Calculated results with some random noise added

* polar orthorhombic HfO2, complex of C substituting for O and Mg at a Hf site: approximate HSE06 energy lowering upon pairing, C_O(+1) + Mg_Hf(-2) → C_O–Mg_Hf(-1) 1.24 eV
* HfZrO4 (Pc), Al_Hf-W_Hf pair, an ordered alloy: approximate HSE06 binding energy (positive if they attract) (Al_Hf(-1) + W_Hf(+1) → Al_Hf–W_Hf(0)) 0.26 eV
* cubic Y2O3, missing Y atom beside a Zr atom occupying an Y site: approximate HSE06 (remark: at or just beyond a band edge in HSE06) location of ε(-2/-3) above the valence band edge 5.9 eV
* wurtzite AlN, 1NN complex of a single Y atom replacing Al with the N monovacancy: approximate HSE06 complex binding energy with E_F at mid-gap 0.08 eV
* 4H-SiC, complex of germanium in place of one silicon atom and a missing silicon atom: approximate HSE06 (remark: Ge_Si–v_Si can rearrange into a lower defect; v_Si can rearrange into a lower defect) energy gain upon Ge_Si(0) + v_Si(-2) → Ge_Si–v_Si(-2) 0.33 eV
* quartz-type GeO2, complex of hafnium replacing a germanium atom and phosphorus replacing a germanium atom: approximate HSE06 binding energy, neutral complex from neutral partners 0.27 eV
* diamond cubic Si, V_Si-O_i pair: approximate HSE06 binding energy of the pair in charge state +1 1.72 eV
* bulk 2H-MoS2, substitutional Cl on the S sublattice next to a Mo vacancy: approximate HSE06 (remark: Cl_S–v_Mo(-3) may not be converged; v_Mo(-3) may not be converged) equilibrium binding energy at the conduction band's bottom 2.25 eV
* wurtzite GaN, S on N's site next to a vacancy of N: approximate HSE06 binding energy (positive if they attract) (between neutral defects) 0.93 eV
* B4 ZnO, Cu_Zn-Na_Zn pair: approximate HSE06 transition level above valence band (0/-1) 0.68 eV
* zinc-blende SiGe, Si monovacancy as a nearest neighbour of the Sn-on-Ge substitution, an ordered alloy: approximate HSE06 (remark: Sn_Ge(0) can rearrange into a lower defect) defect-pair binding energy for Sn_Ge(0) + v_Si(0) → Sn_Ge–v_Si(0) 0.78 eV
* bulk hexagonal BN, B at a site normally held by N immediately neighbouring B at a site normally held by N: approximate HSE06 +1/0 thermodynamic level (from VBM) 0.68 eV